- Zn3Cr3CoNiPd8 (P4/mmm, tetragonal): ML-r²SCAN free-carrier plasma frequency 3.2 eV
- Cs2Rb2NaTlBr6 (Cmm2, orthorhombic): ML-r²SCAN r2SCAN electronic dielectric constant 2.8
- Y(0001) on a LaAlO3(10−10) substrate: ML-r²SCAN+rVV10 (remark: this method failed a lab check) ideal work of separation (W_sep) 1.8 J m⁻²
- AlI3 bilayer: ML-r²SCAN+rVV10 (remark: this method failed a lab check) interfacial work of separation 0.17 J m⁻²